Surrogate-model predictions for real and hypothetical materials.

Formula  Symmetry  Theory  Result
CrGa2NiF12  C2/m  ML-r2SCAN+U  hole eff. mass 15 m_0
CsCuAl2Te4  I-42m  ML-r2SCAN+rVV10  hole eff. mass 0.8 m_0
(NO)(IOF$_{4}$)  No. 62  ML-r2SCAN+rVV10  hole eff. mass 6 m_0
GaGe$_{3}$N$_{5}$  No. 194  an ML model of a calculation of effective masses (r2SCAN on HSE06's structure, without spin-orbit coupling)  direction-averaged hole mass 1.6 m_0
Ba2SrCrN4  Pmmn  ML-r²SCAN  hole eff. mass 1.5 m_0
Ba$_{5}$InAg$_{3}$GeTe$_{2}$Se$_{8}$  No. 2  ML-r2SCAN+rVV10  hole eff. mass 1.0 m_0
NaAgNi$_{2}$V$_{2}$O$_{8}$  No. 11  ML-r²SCAN  hole eff. mass 7 m_0
Mg$_{3}$NiTeS$_{4}$O$_{2}$  No. 82  ML-r2SCAN+U  hole eff. mass 1.8 m_0
Li$_{2}$YNpF$_{8}$  No. 82  ML-r²SCAN  hole eff. mass 48 m_0
BaInAsO  No. 26  ML-r²SCAN  hole eff. mass 0.5 m_0
KGd2SbO6  P-1  ML-r²SCAN  hole eff. mass 6 m_0
LiSb(BiO3)2  P21/c  ML-r²SCAN  hole eff. mass 2.6 m_0
BiMg$_{2}$VO$_{6}$  No. 159  ML-r2SCAN+rVV10  hole eff. mass 3.2 m_0
Rb$_{2}$LiLuCl$_{6}$  No. 9  ML-r2SCAN+rVV10  hole eff. mass 4 m_0
MnBC$_{5}$O$_{5}$Cl$_{2}$  No. 43  ML-r2SCAN+U  hole eff. mass 23 m_0
Zn$_{2}$InSi$_{3}$GeP$_{5}$  No. 2  ML-HSE06 with spin-orbit coupling where it matters, averaged at 300 K, over all directions  ⟨m$_{h}$*⟩ (HSE06) 0.5 m_0
C$_{7}$H$_{7}$BrSe  No. 33  ML-r2SCAN+rVV10  hole eff. mass 5 m_0
ordered LiTa$_{0.5}$Nb$_{0.5}$S$_{2}$  No. 187  ML-r²SCAN  hole eff. mass 0.6 m_0
Na$_{4}$In$_{3}$YO$_{8}$  No. 166  ML-r²SCAN  hole eff. mass 3 m_0
ordered KCd$_{0.5}$Zn$_{0.5}$F$_{3}$  No. 9  ML-r2SCAN+U  hole eff. mass 1.5 m_0
Li$_{7}$Be$_{3}$Cu$_{2}$Sb$_{2}$As$_{3}$  No. 216  ML-r2SCAN+rVV10  hole eff. mass 0.27 m_0
Mn$_{2}$TeCl$_{2}$  No. 194  ML-r2SCAN+rVV10  hole eff. mass 0.8 m_0
C$_{8}$H$_{16}$Cl$_{5}$NbO$_{2}$  No. 2  ML-r2SCAN+rVV10  hole eff. mass 12 m_0
Rb$_{10}$LiTlI$_{12}$  No. 59  ML-r2SCAN+rVV10  hole eff. mass 4 m_0
Sr2Li2Sc2Si5O16  P-1  ML-r²SCAN  hole eff. mass 8 m_0
Na3Nd3MoWO12  P21  ML-r²SCAN  hole eff. mass 10 m_0
AgSc(SO$_{4}$)$_{2}$  No. 12  ML-r2SCAN+U  hole eff. mass 7 m_0
ordered CaSn$_{0.5}$Ge$_{0.5}$As$_{2}$  No. 82  ML-HSE06 + spin-orbit coupling  hole eff. mass 0.4 m_0
Be$_{2}$ThO$_{4}$  No. 55  ML-r²SCAN  hole eff. mass 1.7 m_0
Fr$_{2}$AgSbCl$_{6}$  No. 225  ML-r2SCAN+rVV10  hole eff. mass 0.4 m_0
Mo$_{3}$SClF$_{23}$  No. 107  ML-r²SCAN  hole eff. mass 32 m_0
Ba2AlRhO6  I4/mmm  ML-r2SCAN+U  hole eff. mass 3.2 m_0